Machine-learning estimates, not calculations

Within estimated r2SCAN+rVV10, Pnma BaH2(001) on I41/amd HfSiO4(100) is found to have a separation work of 0.84 J m-2.
Within estimated r2SCAN+rVV10, the MgB2 (10-11) (P6/mmm)/TaN (10-10) (P-6m2) interface is found to have a separation work of 2.14 J m-2.
Within estimated r2SCAN+rVV10, the ZrTe3 (001) (P21/m)/AuSn (10-10) (P63/mmc) interface is found to have a separation work of 0.57 J m-2.
Within estimated r2SCAN+rVV10, R-3m Sr2NBr(10-14) on P63/m Si3N4(10-10) is found to have a separation work of 1.86 J m-2.
the TiAl (110) (P4/mmm)/AgCu2PS4 (010) (Pmn21) interface was studied in estimated r2SCAN+rVV10 (remark: this method failed a lab check: work of separation), where its separation work equals 2.15 J m-2.
the Pt (111) (Fm-3m)/Bi2O3 (010) (P21/c) interface was studied in estimated r2SCAN+rVV10 (remark: this method failed a lab check: work of separation), where its separation work equals 0.97 J m-2.
the Pd2Si (11-21) (P-62m)/Hf3Si2 (110) (P4/mbm) interface was studied in estimated r2SCAN+rVV10, where its separation work equals 3.88 J m-2.
Within estimated r2SCAN+rVV10, the Cu6Sn5 (100) (C2/c)/CoAl (110) (Pm-3m) interface is found to have a separation work of 2.52 J m-2.